Values estimated by a neural network

compound	space group	functional	predicted E_gap [eV]
MgGa12O19	P6_3mc	ML-HSE06	4.09
CH3O3PSn	P2_1/c	ML-HSE06	5.00
CsZnP	P6_3/mmc	ML-HSEsol	1.28
Sr(OH)Cl	C2/m	ML-HSE06	6.38
ScPdGaGe2	I-4m2	ML-HSE06	0.00
ordered Ti0.5Hf0.5CuS2	I222	ML-HSE06	0.66
LuSCl	P3m1	ML-HSE06	4.01
Li2Ni2(SO4)3	C2/c	ML-HSE06	5.41